Estimated by a model fitted to DFT

hexagonal Ru(10-10) deposited on hexagonal GaN(10-10) by ML-predicted r2SCAN+rVV10 (remark: this method failed a lab check: work of separation) => W_sep 2.76 J/m2
NiAl(110) on PtSi(011) (MnP structure) by ML-predicted r2SCAN+rVV10 (remark: this method has passed no lab check, and failed one on pairs that react) => W_sep 2.44 J/m2
cubic PtIn2(111) deposited on cubic GaP(111)B by ML-predicted r2SCAN+rVV10 (remark: this method failed a lab check: work of separation) => W_sep 1.67 J/m2
tetragonal Mn2Au(001) deposited on cubic CdS(110) by ML-predicted r2SCAN+rVV10 (remark: this method failed a lab check: work of separation) => W_sep 1.5 J/m2
rhombohedral Pt3Te4(0001) deposited on cubic Th(100) by ML-predicted r2SCAN+rVV10 => W_sep 2.07 J/m2
hexagonal VB2(10-11) deposited on orthorhombic ZnSb(010) by ML-predicted r2SCAN+rVV10 (remark: this method failed a lab check: work of separation) => W_sep 1.52 J/m2
monoclinic MoO2(010) deposited on orthorhombic LaRh(010) by ML-predicted r2SCAN+rVV10 => W_sep 1.91 J/m2
Pnma Ir3Si4(100) on Pnnm OsP2(010) by ML-predicted r2SCAN+rVV10 (remark: this method failed a lab check: work of separation) => W_sep 2.55 J/m2